Surrogate-model predictions

Calculations on a single Sn atom replacing Y immediately neighbouring substitutional Ti on the Y site in bixbyite Y2O3 with estimated HSE06 (remark: shallow levels aren't counted) yield a E(+2/+1) − E_VBM of 3.61 eV.
Calculations on the Hf_Ga-F_i pair in wurtzite GaN [P63mc] with ML-predicted HSE06 (remark: shallow levels aren't counted) yield a location of ε(+1/0) above the valence band edge of 0.23 eV.
With ML-HSE06, we obtain for the Na_In-Cr_i complex in CuAu-I ordered InGaAs2 [P-4m2] (an ordered alloy) a fixed-charge binding energy for Na_In(-2) + Cr_i(+2) → Na_In–Cr_i(0) of 1.63 eV.
With estimated HSE06, we obtain for the Pt interstitial, q = +2 in MgO [Fm-3m] (rock-salt) a migration energy of 1.26 eV.
Calculations on a nearest-neighbor pair of P on the Hf site and Ag on the Hf site in monoclinic HfO2 with ML-estimated HSE06 (remark: shallow levels aren't counted) yield a ε(-2/-4) above the valence band maximum of 4.66 eV.
With ML-estimated HSE06, we obtain for the Be_Si-N_O pair in α-quartz SiO2 a binding energy, neutral complex from neutral partners of 2.83 eV.
With estimated HSE06, we obtain for the S_O-Na_i pair in θ-Al2O3 (remark: shallow levels aren't counted) a transition level for +2/+1 relative to the VBM of 0.8 eV.
Calculations on the first-neighbour pair formed by substitutional Y on the Cd site and a single Mn interstitial in zinc-blende CdTe with ML-predicted HSE06 yield a binding energy of the complex formed via Y_Cd(+1) + Mn_i(+1) → Y_Cd–Mn_i(+2) of -0.15 eV.
Calculations on Li on Ga's site next to Sn on Ga's site in zinc-blende GaAs [F-43m] with estimated HSE06 yield a pair binding energy at total charge 0 of 0.38 eV.
Calculations on Cl on the O site paired with a O vacancy in charge state +1 in TiO2 [I41/amd] (anatase) with ML-predicted r2SCAN yield a migration barrier of 2.71 eV.
With estimated HSE06, we obtain for the Ga_Ge-N_i pair in germanium a pair binding energy for a Fermi level at mid-gap of 0.65 eV.
Calculations on Hf migration by the interstitial mechanism in ZrO2 [P42/nmc] (tetragonal, charge +4) with surrogate r2SCAN yield a migration energy of 2.72 eV.